Estimates for ideal, clean interfaces

## tetragonal TiAl(110)/trigonal Ta₂C(0001) junction
ML-estimated r²SCAN+rVV10 results
work of separation: 4.36 J/m²